Surrogate-model predictions

At the estimated HSE06 level, the nearest-neighbour pair of Be at an interstitial site and O at a site normally held by N in wurtzite GaN (P63mc) shows a E_B (neutral) of 0.04 eV.
At the ML-predicted HSE06 level, the nearest-neighbour configuration of Li on the Al sublattice and Li occupying one Al site in α-Al2O3 shows an energy gain upon Li_Al(-1) + Li_Al(-1) → Li_Al–Li_Al(-2) of 0.5 eV.
At the ML-estimated HSE06 level, the nearest-neighbour configuration of the Ta_Si substitutional defect and the Cl_C substitutional defect in 3C-SiC shows a binding energy (positive if they attract) (Fermi level at the conduction band's bottom) of 0.74 eV.
At the ML-estimated HSE06 level, the first-neighbour pair formed by substitutional Be on the Si site and one F atom in an interstitial position in alpha-quartz SiO2 (P3221) shows a fixed-charge binding energy (q = 0) of 1.95 eV.